SrLu4V2In4Fe4O24 (space group F222), (100) surface / ML-r2SCAN meta-GGA / ionization potential: 5.7 eV
lithium barium arsenide LiBaAs (space group P4/nmm), (001) surface plane / ML-r2SCAN meta-GGA / ionization potential: 2.0 eV
barium beryllium oxide Ba2BeO3 (space group C2/c), (11-1) surface plane / ML-r2SCAN meta-GGA / ionization potential: 3.4 eV
thallium indium chloride TlInCl3 (space group Fm-3m), (111) surface plane / ML-r2SCAN meta-GGA / ionization potential: 6.0 eV
KLiMgSiS4 (space group Pca2_1), (111) surface plane / ML-r2SCAN+rVV10 / ionization potential: 5.0 eV
LiSb3O8 (space group Cmmm), (100) surface plane / ML-r2SCAN meta-GGA / ionization potential: 8.0 eV
LiCaBiMoO6 (space group P2_1), (20-1) surface plane / ML-r2SCAN meta-GGA / ionization potential: 5.8 eV
ordered Rb2Mg0.125Hg0.875F4 (space group Cmc2_1), (110) surface plane / ML-r2SCAN meta-GGA / ionization potential: 5.5 eV
Ca3LaAs3 (space group P213), (211) surface / ML-r2SCAN meta-GGA / ionization potential: 3.6 eV
Si3Sb4O12 (space group I-43d), (110) surface / ML-r2SCAN meta-GGA / ionization potential: 6.5 eV
OsSi4As4 (space group P1), (100) surface plane / ML-r2SCAN meta-GGA / ionization potential: 5.2 eV
beryllium zinc tin antimonide Be7ZnSn8Sb16 (space group I-4), (110) surface plane / ML-r2SCAN meta-GGA / ionization potential: 4.8 eV
copper magnesium oxide CuMg2O3 (space group C2/m), (10-1) surface plane / ML-r2SCAN+U / ionization potential: 5.0 eV
barium bismuth niobium oxide Ba2BiNbO6 (space group C2/m), (112) surface plane / ML-r2SCAN meta-GGA / ionization potential: 5.6 eV
magnesium telluride (space group F-43m), (110) surface plane / ML-r2SCAN meta-GGA / ionization potential: 6.1 eV
strontium aluminum antimonide Sr3AlSb3 (space group Cmce), (001) surface plane / ML-r2SCAN meta-GGA / ionization potential: 3.7 eV
titanium gallium rhenium oxide Ti5Ga3Re2O18 (space group Pca2_1), (110) surface plane / ML-r2SCAN meta-GGA / ionization potential: 5.1 eV
zinc beryllium selenide ZnBe3Se4 (space group P3m1), (10-12) surface plane / ML-r2SCAN+rVV10 / ionization potential: 6.0 eV
ordered Hf0.5Ti0.5O2 (space group P2_1/c), (001) surface plane / ML-r2SCAN meta-GGA / ionization potential: 7.6 eV
magnesium mercury telluride MgHg2Te3 (space group Cmc2_1), (110) surface plane / ML-r2SCAN+rVV10 / ionization potential: 5.5 eV
nickel(II) nitrate (space group P2_1/c), (110) surface plane / ML-r2SCAN+U+rVV10 / ionization potential: 7.9 eV
barium niobium fluoride BaNb2F12 (space group P1), (2-11) surface plane / ML-r2SCAN meta-GGA / ionization potential: 10.3 eV
Cs3AsS3 (space group P2_1/c), (110) surface plane / ML-r2SCAN+rVV10 / ionization potential: 3.6 eV
Sb2PS2 (space group C2/m), (10-1) surface plane / ML-r2SCAN+D4 / ionization potential: 4.9 eV
BaCdSn2O6 (space group P-1), (001) surface / ML-r2SCAN meta-GGA / ionization potential: 4.5 eV
indium tantalate (space group P2/c), (010) surface plane / ML-r2SCAN meta-GGA / ionization potential: 7.2 eV
calcium zinc oxide CaZnO2 (space group I4_1/amd), (001) surface plane / ML-r2SCAN meta-GGA / ionization potential: 4.3 eV
aluminum bismuth oxide AlBi3O6 (space group P2_1), (010) surface plane / ML-r2SCAN+rVV10 / ionization potential: 5.7 eV
Rb2PtSe2 (space group Immm), (110) surface / ML-r2SCAN+rVV10 / ionization potential: 3.2 eV
potassium sodium hafnium telluride KNaHfTe3 (space group C2/m), (112) surface plane / ML-r2SCAN+rVV10 / ionization potential: 4.9 eV
sodium lithium telluride NaLiTe (space group P6_3/mmc), (0001) surface plane / ML-r2SCAN meta-GGA / ionization potential: 3.6 eV
rubidium magnesium chloride Rb2MgCl4 (space group Fd-3m), (100) surface plane / ML-r2SCAN+rVV10 / ionization potential: 6.7 eV